Estimates, from a fitted model

# ML-estimated room-temperature thermal conductivity [W/(m K)]; ML-estimated formation enthalpy per atom [eV/atom]
Pb3Te2MoO10: 0.79, -1.4
MoSe0.16Te1.84: 10.9, -0.36
Ho0.99Ni0.01AsO4: 9.1, -2.7
Sn3Rb4F10: 0.89, -2.7
La4SbRu4: 2.60, -0.52
Pb3In8Ge: 16.4, -0.03
Cd3Zr2S7: 1.40, -1.3
CsMgF3: 2.28, -3.6
Mg2Ge0.3Sn0.7: 3.81, -0.31
Zr0.1Ti0.9F2: 3.56, -3.3
CeC (cerium monocarbide): 10.6, -0.47
Si3P4Pd (I-42m): 9.5, -0.35
SnSb3: 14.5, -0.03
Ti0.9969Gd0.0101S2: 5.4, -1.5
Er2Si2S7: 1.73, -1.5
Ca2.95Fe0.05Al2Si3O12H0.28: 6.0, -3.4